Estimated by a model fitted to DFT

1. P63/mcm Hf5Si3(10-10) on F-43m CuBr(110): ML-r2SCAN+rVV10 (remark: this method failed a lab check: work of separation) work of separation 2.29 J/m²
2. Fm-3m LuS(100) on Fm-3m LiI(110): ML-r2SCAN+rVV10 (remark: this method failed a lab check: work of separation) work of separation 0.35 J/m²